Surrogate-model predictions

R$\bar{3}$m HgIn(01$\bar{1}$2) on a R$\bar{3}$m BaSiF$_{6}$(11$\bar{2}$0) substrate | surrogate r2SCAN+rVV10 (remark: this method failed a lab check: work of separation) | work of separation: 0.3 J/m2
P6$_{3}$/mmc NiSb(10$\bar{1}$1) on a P4mm PbTiO$_{3}$(100) substrate | surrogate r2SCAN+rVV10 (remark: this method failed a lab check: work of separation) | work of separation: 1.5 J/m2
Fm$\bar{3}$m Al(100) on an Im$\bar{3}$m Ir$_{3}$Ge$_{7}$(100) substrate | surrogate r2SCAN+rVV10 | work of separation: 2 J/m2
litharge-structured PbO(001) covered by Ca(001) | surrogate r2SCAN+rVV10 (remark: this method failed a lab check: a work of adhesion's change between two substrates) | work of separation: 0.5 J/m2
P4/mmm FePt(001) on an Ia$\bar{3}$ In$_{2}$O$_{3}$(100) substrate | surrogate r2SCAN+rVV10 (remark: this method failed a lab check: work of separation) | work of separation: 1.6 J/m2
I4/mcm TiSb$_{2}$(110) on a P4/mmm CoPt(001) substrate | surrogate r2SCAN+rVV10 | work of separation: 3.4 J/m2
Zn(0001) on Ta2O5(100) (B-type pentoxide structure) | surrogate r2SCAN+rVV10 (remark: this method failed a lab check: a work of adhesion's change between two substrates) | work of separation: 0.5 J/m2
Pnma Co$_{2}$Si(100) on a P4/mmm MnPt(110) substrate | surrogate r2SCAN+rVV10 | work of separation: 4.3 J/m2
Fm$\bar{3}$m PaAs(100) on a R$\bar{3}$m Sr$_{3}$V$_{2}$O$_{8}$(0001) substrate | surrogate r2SCAN+rVV10 (remark: this method failed a lab check: work of separation) | work of separation: 0.9 J/m2
P6$_{3}$/mmc Tm(0001) on a Pnma BaCO$_{3}$(001) substrate | surrogate r2SCAN+rVV10 (remark: this method failed a lab check: work of separation) | work of separation: 1.1 J/m2
Im$\bar{3}$m Mo(110) on a P4/mcc NbTe$_{4}$(100) substrate | surrogate r2SCAN+rVV10 | work of separation: 2.1 J/m2
Cmcm NaAlF$_{4}$(010) on a P$\bar{3}$m1 Ac$_{2}$O$_{3}$(0001) substrate | surrogate r2SCAN+rVV10 | work of separation: 0.8 J/m2